Output of a DFT surrogate for real and hypothetical materials.

| compound | method | remark | electron barrier [eV] |
|---|---|---|---|
| NiBi2 deposited on 3C-SiC (001) | ML-r2SCAN with HSE06 band edges | this method failed a lab check | 0.7 |
| ScB12 deposited on β-Ga2O3 (010) | ML-r2SCAN with HSE06 band edges | this method failed a lab check | 0.2 |